Machine-learning estimates

We ran ML-r2SCAN with HSE06's shift on a-Sn-Ga-W-O (cation ratio Sn:Ga:W = 70:24:6) (remark: a learned potential made the glass; this method failed a lab check) and found that its predicted optical band gap Eg from the Tauc plot is 2.75 eV.

When a-Ga-Bi-Te-O (cation ratio Ga:Bi:Te = 64:25:11) is calculated with ML-r2SCAN with HSE06's shift (remark: a learned potential made the glass; this method failed a lab check), the predicted optical band gap Eg from the Tauc plot is 3.80 eV.

When niobium-antimony metallic glass (74 at.% Nb and 26 at.% Sb) is calculated with ML-r2SCAN with HSE06's shift (remark: a learned potential made the glass; this method failed a lab check), the predicted optical band gap Eg from the Tauc plot is 2.64 eV.

When amorphous Ba/P-doped SiO2 (16 cation % Ba and 5 cation % P) is calculated with ML-r2SCAN with HSE06's shift (remark: a learned potential made the glass; this method failed a lab check), the predicted optical band gap Eg from the Tauc plot is 6.64 eV.

When amorphous N73Nb15Zr7Sc5 oxide is calculated with ML-r2SCAN with HSE06's shift (remark: a learned potential made the glass; this method failed a lab check), the predicted optical band gap Eg from the Tauc plot is 4.16 eV.

When amorphous Ta77P23 oxide is calculated with ML-r2SCAN with HSE06's shift (remark: a learned potential made the glass; this method failed a lab check), the predicted optical band gap Eg from the Tauc plot is 4.72 eV.

When amorphous Y52Hf41Si7 oxynitride with 22% N is calculated with ML-r2SCAN with HSE06's shift (remark: a learned potential made the glass; this method failed a lab check), the predicted optical band gap Eg from the Tauc plot is 3.93 eV.

We ran ML-r2SCAN with HSE06's shift on a-Si-Ca-O (cation ratio Si:Ca = 74:26) (remark: a learned potential made the glass; this method failed a lab check) and found that its predicted optical band gap Eg from the Tauc plot is 6.71 eV.

When amorphous germanium-tellurium-selenium-sulfur (13 at.% Ge, 27 at.% Te, 12 at.% Se and 48 at.% S) is calculated with ML-r2SCAN with HSE06's shift (remark: a learned potential made the glass; this method failed a lab check), the predicted optical band gap Eg from the Tauc plot is 1.15 eV.

We ran ML-r2SCAN with HSE06's shift on amorphous Si48Se27Te25 (remark: a learned potential made the glass; this method failed a lab check) and found that its predicted optical band gap Eg from the Tauc plot is 1.55 eV.

We ran ML-r2SCAN with HSE06's shift on a-Mg-Hf-Lu-O (cation ratio Mg:Hf:Lu = 60:34:6) (remark: a learned potential made the glass; this method failed a lab check) and found that its predicted optical band gap Eg from the Tauc plot is 5.35 eV.

We ran ML-r2SCAN with HSE06's shift on amorphous Mo53Si47 oxide (remark: a learned potential made the glass; this method failed a lab check) and found that its predicted optical band gap Eg from the Tauc plot is 4.19 eV.